Machine-learning estimates, not calculations

When Mn diffusing interstitially in 4H-SiC (+3 charge state) is calculated with ML-HSE06 hybrid DFT, the migration barrier is 2.88 eV.